Estimated by a model fitted to DFT

estimated r2SCAN+rVV10 gives a L12 ScRh<sub>3</sub>(110)/orthorhombic Ti<sub>3</sub>B<sub>4</sub>(001) junction a work of separation of 5.12 J/m². estimated r2SCAN+rVV10 gives a hexagonal magnesium diboride (10-10)/monoclinic yttrium disilicate (010) junction (remark: this method failed a lab check: work of separation) a work of separation of 1.87 J/m². estimated r2SCAN+rVV10 gives a hexagonal SrPd<sub>5</sub>(11-21)/B2 YAg(110) junction a work of separation of 3.34 J/m². estimated r2SCAN+rVV10 gives R-3m TlBiS2(0001) on P63/mmc WS2(0001) a work of separation of 0.23 J/m². estimated r2SCAN+rVV10 gives a hexagonal titanium(0001)/orthorhombic Pd<sub>3</sub>B(001) junction a work of separation of 4.5 J/m². estimated r2SCAN+rVV10 predicts that a MAX-phase Ti<sub>2</sub>AlN(0001)/chalcopyrite silver gallium telluride (101) junction (remark: this method failed a lab check: work of separation) has a work of separation of 2.86 J/m². estimated r2SCAN+rVV10 predicts that rhodium(111)/thorium dioxide (110) (remark: this method failed a lab check: a work of adhesion's change between two substrates) has a work of separation of 1.38 J/m². estimated r2SCAN+rVV10 gives a fcc aluminum(100)/orthorhombic Rb<sub>2</sub>PtS<sub>2</sub>(011) junction (remark: this method failed a lab check: work of separation) a work of separation of 0.38 J/m². estimated r2SCAN+rVV10 gives a rhombohedral SnSb<sub>2</sub>Te<sub>4</sub>(0001)/cubic magnesium stannide (111) junction a work of separation of 0.53 J/m². estimated r2SCAN+rVV10 predicts that a cubic calcium(100)/monoclinic strontium dialuminate (110) junction (remark: this method failed a lab check: work of separation) has a work of separation of 1.74 J/m². estimated r2SCAN+rVV10 gives an orthorhombic dicobalt silicide (100)/cubic LuPd(110) junction a work of separation of 3.8 J/m². estimated r2SCAN+rVV10 predicts that CuZn(110) on TiN(001) (rock salt structure) (remark: this method has passed no lab check, and failed one on pairs that react) has a work of separation of 1.65 J/m². estimated r2SCAN+rVV10 predicts that a L12 trinickel silicide (100)/cubic ruthenium monosilicide (100) junction (remark: this method failed a lab check: work of separation) has a work of separation of 4.61 J/m². estimated r2SCAN+rVV10 predicts that a cubic LaPb<sub>3</sub>(110)/cubic scandium trialuminide (111) junction has a work of separation of 1.5 J/m². estimated r2SCAN+rVV10 gives potassium(110)/ruthenium diboride (110) (remark: this method has passed no lab check, and failed one on pairs that react) a work of separation of 1.32 J/m². estimated r2SCAN+rVV10 gives nickel monoaluminide (110)/anatase-type titanium dioxide (001) (remark: this method failed a lab check: a work of adhesion's change between two substrates) a work of separation of 1.2 J/m². estimated r2SCAN+rVV10 gives a rhombohedral trinickel diselenide (11-20)/silicon carbide (111)A [F-43m] junction (remark: this method failed a lab check: work of separation) a work of separation of 3.67 J/m². estimated r2SCAN+rVV10 predicts that an orthorhombic niobium monoboride (111)/palmierite-type strontium orthovanadate (01-12) junction (remark: this method failed a lab check: work of separation) has a work of separation of 1.36 J/m². estimated r2SCAN+rVV10 gives an orthorhombic barium carbonate (001)/orthorhombic OsAs<sub>2</sub>(010) junction a work of separation of 0.34 J/m². estimated r2SCAN+rVV10 predicts that a trigonal MgBe<sub>2</sub>N<sub>2</sub>(0001)/rhombohedral sodium lutetium sulfide (0001) junction has a work of separation of 0.35 J/m². estimated r2SCAN+rVV10 gives tantalum(110)/molybdenum monocarbide (10−11) (remark: this method has passed no lab check, and failed one on pairs that react) a work of separation of 5.15 J/m². estimated r2SCAN+rVV10 gives a cubic TmAu(100)/CsCl-type NdCd(100) junction a work of separation of 2.65 J/m². estimated r2SCAN+rVV10 predicts that a rock-salt gadolinium antimonide (100)/hexagonal cadmium selenide (10-10) junction (remark: this method failed a lab check: work of separation) has a work of separation of 0.84 J/m². estimated r2SCAN+rVV10 predicts that a rutile iridium oxide (100)/bcc tantalum(100) junction has a work of separation of 5.48 J/m². estimated r2SCAN+rVV10 gives lead(001)/α-cristobalite-type silica(001) (remark: this method failed a lab check: a work of adhesion's change between two substrates) a work of separation of 0.8 J/m². estimated r2SCAN+rVV10 gives P4/nmm Ta2Se(001) on R3m GeTe(11-20) (remark: this method failed a lab check: work of separation) a work of separation of 0.42 J/m². estimated r2SCAN+rVV10 predicts that a C15 MgCu<sub>2</sub>(100)/hexagonal cadmium(10-11) junction has a work of separation of 2.21 J/m². estimated r2SCAN+rVV10 predicts that a cubic barium zirconate (100)/zircon-type zirconium silicate (100) junction has a work of separation of 1.01 J/m². estimated r2SCAN+rVV10 gives Imm2 Cu2GeTe3(010) on Pnma Ca2Si(011) (remark: this method failed a lab check: work of separation) a work of separation of 1.6 J/m². estimated r2SCAN+rVV10 predicts that P-6m2 MoP(0001) on Fm-3m NiSi2(110) has a work of separation of 4.35 J/m². estimated r2SCAN+rVV10 gives an orthorhombic chrome carbide (001)/cubic LaZn(110) junction a work of separation of 3.17 J/m². estimated r2SCAN+rVV10 gives a cubic silicon(110)/orthorhombic Ge<sub>2</sub>ON<sub>2</sub>(110) junction a work of separation of 2.24 J/m².